# Properties predicted by machine learning for materials that may not exist (not calculations)

- Cu6 Ho3 Pr2 Sn11 (space group P4_332, no. 212): ML-DFT-PBEsol electrical resistivity at 300 K 58 uOhm cm
- Ca1 Mg3 (space group Pm-3m, no. 221): ML-DFT-r2SCAN electrical resistivity at 300 K 8 uOhm cm
- Cu1 Mg4 Nd7 Ni7 Y1 (space group Cmm2, no. 35): ML-DFT-r2SCAN electrical resistivity at 300 K 91 uOhm cm
- Ac4La4N5F3 (space group Pm): ML-DFT-PBEsol electrical resistivity at 300 K 49 uOhm cm
- Ni3 Pd1 Si4 (space group C2, no. 5): ML-DFT-r2SCAN electrical resistivity at 300 K 18 uOhm cm
- Co3 Ge2 (space group Pnma, no. 62): ML-DFT-r2SCAN electrical resistivity at 300 K 46 uOhm cm
- Bi1 Pa1 S1 (space group Cmcm, no. 63): ML-PBEsol with spin–orbit coupling electrical resistivity at 300 K 57 uOhm cm
- As2 Bi2 Sr1 (space group R-3m, no. 166): ML-DFT-r2SCAN electrical resistivity at 300 K 68 uOhm cm